At the ML-DFT-r2SCAN level, the (110) surface of titanium cobalt boride Ti3Co5B2 (space group No. 127) shows a surface energy σ of 2.91 J/m^2.
According to ML-r²SCAN+rVV10, Ag(111) on NaTaO3(001) (orthorhombic perovskite structure) (remark: this method failed a lab check) has an ideal work of separation of 0.59 J/m^2.
At the ML-BEEF-vdW, on RPBE's structures level, an intermetallic CaAu2Al3(201) slab (space group No. 12) shows an E_ads(O) from BEEF-vdW of -1.98 eV.
At the ML-DFT-r2SCAN level, the yttrium manganese gallium sulfide Y3MnGaS7 (space group No. 173) (remark: without LO-TO splitting) shows a highest-frequency Γ mode without LO–TO splitting of 395 cm^-1.
At the ML model of a dielectric-dependent hybrid with spin–orbit coupling level, BaSnO3/Ba0.5Sr0.5TiO3 on PbHfO3(001) (remark: this method failed a lab check) shows a conduction-band edge of Ba0.5Sr0.5TiO3 above that of BaSnO3 of 0.69 eV.
At the ML-r²SCAN+rVV10 level, amorphous (ZnO)0.6(SnO2)0.3(MgO)0.1 (remark: a learned potential made the glass) shows a formation energy per atom of -1.75 eV per atom.
At the ML-r²SCAN+rVV10 level, CsTl2LaTeS2 (space group No. 11) shows a G of 10.0 GPa.
According to ML-DFT-r2SCAN, a dilute Ni solute in Cr (space group No. 139) has a solution enthalpy referenced to the pure solute element of 0.36 eV.